A fitted model's guesses for real and hypothetical materials

We ran ML-r²SCAN with HSE06 band edges on a Hg dopant on an O site (Hg_O) in orthorhombic Al2O5Si (Pnma) (growth conditions giving the lowest defect formation energy) (remark: further charges may be stable) and found that its formation energy with Fermi level at valence band top (charge +1) is 0.7 eV.
We ran ML-r²SCAN with HSE06 band edges on a Br dopant on a Se site (Br_Se) in monoclinic BiRuSe (P2_1/c) (growth conditions giving the lowest defect formation energy) (remark: further charges may be stable) and found that its formation energy with Fermi level at valence band top (charge +1) is 0.9 eV.
When Cl on O's site in La2OSeF2 (R-3m) (in the growth that favours it most) is calculated with ML-r²SCAN with HSE06 band edges (remark: further charges may be stable), the formation energy with Fermi level at valence band top (charge +1) is -1.2 eV.
We ran ML-r²SCAN+rVV10 with HSE06 band edges on interstitial Al in Sr3AlP3 (Cmce) (in the growth that favours it most) (remark: further charges may be stable) and found that its formation energy with Fermi level at valence band top (charge +1) is 1.1 eV.
When F on Se's site in BIrSe (P21) (in the growth that favours it most) is calculated with ML-r²SCAN with HSE06 band edges (remark: further charges may be stable), the formation energy with Fermi level at valence band top (charge +1) is 1.7 eV.
We ran ML-r²SCAN with HSE06 band edges on a Mg dopant on a Ga site (Mg_Ga) in tetragonal ordered Ga0.75Al0.25P (I-42m) (growth conditions giving the lowest defect formation energy) (remark: further charges may be stable) and found that its formation energy with Fermi level at valence band top (charge +1) is 2.1 eV.
We ran ML-r²SCAN with HSE06 band edges on a Dy antisite on the Mg site (Dy_Mg) in orthorhombic Dy2MgS4 (Pnma) (growth conditions giving the lowest defect formation energy) (remark: further charges may be stable) and found that its formation energy with Fermi level at valence band top (charge +1) is -1.8 eV.
When an Ag vacancy (V_Ag) in orthorhombic Ag2GeS4Zn (Pmn2_1) (growth conditions giving the lowest defect formation energy) is calculated with ML-r²SCAN with HSE06 band edges (remark: further charges may be stable), the formation energy with Fermi level at valence band top (charge +1) is 1.3 eV.
We ran ML-r²SCAN+rVV10 with HSE06 band edges on a F dopant on a Se site (F_Se) in tetragonal AgCdCuGeSe4 (I-4) (growth conditions giving the lowest defect formation energy) (remark: further charges may be stable) and found that its formation energy with Fermi level at valence band top (charge +1) is 0.8 eV.
We ran ML-r²SCAN with HSE06 band edges on La on Sr's site in SrY2CdO5 (C2/c) (in the growth that favours it most) (remark: further charges may be stable) and found that its formation energy with Fermi level at valence band top (charge +1) is -2.4 eV.
When interstitial H in In2GaF5 (C2/c) (in the growth that favours it most) is calculated with ML-r²SCAN+rVV10 with HSE06 band edges (remark: further charges may be stable), the formation energy with Fermi level at valence band top (charge +1) is 0.0 eV.
When interstitial Se in BeSe (F-43m) (in the growth that favours it most) is calculated with ML-r²SCAN with HSE06 band edges (remark: further charges may be stable), the formation energy with Fermi level at valence band top (charge +1) is 3.4 eV.